# Properties predicted by machine learning (not first-principles results)

[ML-r2SCAN+rVV10] Fm-3m Cu (100) covered by R-3m Sr2NBr (10-14) (remark: this method failed a lab check): work of separation (WoS) = 1.30 J m-2
[ML-r2SCAN+rVV10] Fm-3m Al(111) on R-3m B(10-11), fit 3 (remark: this method failed a lab check): work of separation (WoS) = 2.86 J m-2
[ML-r2SCAN+rVV10] P-62m SrP (10-10) covered by Fm-3m KI (110) (remark: this method failed a lab check): work of separation (WoS) = 0.62 J m-2
[ML-r2SCAN+rVV10] Ia-3d Y3Al5O12 (110) covered by Pm-3m TlBr (110) (remark: this method failed a lab check): work of separation (WoS) = 1.21 J m-2
[ML-r2SCAN+rVV10] F-43m InSb (100) covered by P2/c MgWO4 (11-1) (remark: this method failed a lab check): work of separation (WoS) = 0.39 J m-2
[ML-r2SCAN+rVV10] I-42d CuGaSe2 (110) covered by Pnma TiSi (110) (remark: this method failed a lab check): work of separation (WoS) = 1.36 J m-2
[ML-r2SCAN+rVV10] Pm-3m YPt3(100) on F-43m ZnS(100), fit 2 (remark: this method failed a lab check): work of separation (WoS) = 2.41 J m-2
[ML-r2SCAN+rVV10] Fm-3m SnF3 (100) covered by F-43m GaSb (110) (remark: this method failed a lab check): work of separation (WoS) = 0.33 J m-2